Estimates for ideal, clean interfaces

V₂AlC(0001) [P6₃/mmc]/Bi₂Ir₂O₇(111) [Fd3̄m] interface by estimated r2SCAN+rVV10 -> ideal work of separation (W_sep) 4.67 J/m^2
Ru(0001) [P6₃/mmc]/Sb₂S₃(100) [Pnma] interface by estimated r2SCAN+rVV10 (remark: this method failed a lab check: work of separation) -> ideal work of separation (W_sep) 2.16 J/m^2
PdCu₃(100) [Pm3̄m]/RbO(011) [Immm] interface by estimated r2SCAN+rVV10 (remark: this method failed a lab check: work of separation) -> ideal work of separation (W_sep) 0.57 J/m^2
Cu(110) [Fm3̄m]/Sb(011̄5) [R3̄m] interface by estimated r2SCAN+rVV10 -> ideal work of separation (W_sep) 1.71 J/m^2
PrHg(110) [Pm3̄m]/Co₂FeAl(110) [Fm3̄m] interface by estimated r2SCAN+rVV10 -> ideal work of separation (W_sep) 2.94 J/m^2
HfRu(100) [Pm3̄m]/VP(101̄0) [P6₃/mmc] interface by estimated r2SCAN+rVV10 -> ideal work of separation (W_sep) 3.98 J/m^2
I-42m Cu2CdSiTe4(103) on I-42m Cu2CdGeTe4(103) by estimated r2SCAN+rVV10 -> ideal work of separation (W_sep) 1.22 J/m^2
CsCuO(100) [Cmcm]/ZrO₂(100) [Pca2₁] interface by estimated r2SCAN+rVV10 -> ideal work of separation (W_sep) 1.07 J/m^2